Estimated by a model fitted to DFT

{"compound": "Pm-3m BaSnO3(100) on I-4 Cu2ZnSnSe4(100)", "method": "ML-estimated r2SCAN+rVV10", "work of separation [J/m²]": 0.41}